formula  symmetry  system  theory  remark  result
Li6Sr3Nb2O11  Pmma  -  ML-r2SCAN  -  direction-averaged phonon thermal conductivity of the isotopically pure crystal at room temperature from the Boltzmann transport equation with r2SCAN 2.5 W m-1 K-1
Ge6MgO8(111) surface  Fm-3m  -  ML-r2SCAN  -  E_surf 0.4 J/m²
amorphous silicon zirconium oxynitride (Zr/(Si+Zr) = 0.43, N/(N+O) = 0.79)  -  -  ML-r2SCAN with HSE06's shift  a learned potential made the glass; this method failed a lab check  predicted E_g (Tauc) 3.3 eV
technetium in copper at 750 K  -  -  ML-r2SCAN  -  grain-boundary segregation free energy ΔG_seg -0.3 eV
YIr/CdSe(0001)  -  -  ML-r2SCAN  -  interface energy -0.8 J/m²
SrTe2F10  C2/c  F self-interstitial  ML-HSE06  further charges may be stable  donor level (+1/0) above E_v 2.1 eV
amorphous Bi70Zr17La13 oxide  -  -  ML-r2SCAN+rVV10  a learned potential made the glass  E_form -2.1 eV atom⁻¹
amorphous Ba0.55Ti0.45O1.45  -  -  ML-r2SCAN+rVV10  a learned potential made the glass  ρ 4.7 g/cm3
Ti8IrTaO20  I-4  Ta self-interstitial  an ML model of the study of a defect (r2SCAN, against HSE06's band edges, with one trapped carrier's self-interaction removed)  further charges may be stable  defect formation energy at mid-gap under the most favorable growth conditions 3.6 eV
Ga2AsP  P-4m2  P vacancy  ML-r2SCAN with HSE06 band edges  further charges may be stable  donor level (+1/0) above E_v 0.9 eV
Rh20Sn7  R-3  (01-12) surface  ML-RPBE  -  O adsorption energy (RPBE) 0.7 eV
amorphous Al56As44 oxynitride with 34% N  -  -  an ML model of a learned potential  -  ρ 3.6 g/cm3
ThCo  R-3m  -  ML-r2SCAN+rVV10  -  bulk elastic modulus 77 GPa
K2MoOF5  I4mm  -  ML-r2SCAN+U+rVV10  -  conduction-band effective mass 13 mₑ
ZnCa2Si3O9  P-1  at 300 K  ML-r2SCAN  -  k_L (no isotope scattering) 2.9 W m-1 K-1
Ni2Ti3O8(100) surface  C2/m  -  ML-r2SCAN+U  -  ionisation energy 6.3 eV
amorphous As23Ge64S13  -  -  an ML model of a learned potential  -  ρ 4.6 g/cm3
largely disordered Au3Pb/amorphous SiO2 gate stack  -  -  ML-r2SCAN  a learned potential made the glass; this method failed a lab check  eWF 4.2 eV
amorphous La0.5Si0.45Sc0.05O1.72  -  -  ML-r2SCAN  a learned potential made the glass  dielectric constant κ (static) 15
InP/InGaP (In content 12.5%) heterojunction, coherently strained to (001)-oriented InP  -  -  ML-HSE06 with spin–orbit coupling  this method failed a lab check  valence band discontinuity ΔE_v (positive if higher in InP) -0.3 eV
SrCd2As2  Pnma  -  ML-r2SCAN+rVV10  without LO-TO splitting  highest-frequency Γ mode without LO–TO splitting 199 cm⁻¹
Sc2O3 (scandium sesquioxide)  Ia-3  O vacancy  ML-r2SCAN  further charges may be stable  acceptor level (0/-1) above E_v 5.3 eV
amorphous SiO2/HfO2 with an oxide layer of 75% Ti and 25% Mg  -  -  ML-r2SCAN  a learned potential made the glass; this method failed a lab check; the HfO2 is largely crystalline  ΔVt -0.13 V
CdAsO2Br  P2_1/m  -  ML-r2SCAN  -  ε_∞ (r2SCAN) 4.4
BiGaTe  Pnma  neutral Te vacancy, tellurium chemical potential at its upper limit  ML-r2SCAN+rVV10  -  formation energy 2.4 eV
Cd2Ga6S11  C2  P substitutional on S, in the growth limit that most favours this defect  ML-r2SCAN+rVV10 with HSE06 band edges  further charges may be stable  defect formation energy at mid-gap 1.0 eV
La2TbPd2As4(100) surface  C2/m  -  ML-LDA  -  E_surf 1.0 J/m²
RhIr2Ni  R-3m  -  ML-r2SCAN  -  predicted electronic band gap 0.0 eV
Rh2AuGe(331) surface  Fm-3m  -  ML-r2SCAN  -  electron work function 4.9 eV
Zn(0001)/MoN(10−11) (δ-MoN type)  -  -  ML-r2SCAN+rVV10  this method failed a lab check  ideal work of separation 2.1 J/m²
Pb3Y8Bi5Te24(001) surface  Cm  -  ML-RPBE  -  ΔE_CO* (RPBE) 0.0 eV
PdGeO4  P-1  absolute temperature 300 K  ML-r2SCAN  -  k_L (no isotope scattering) 24 W m-1 K-1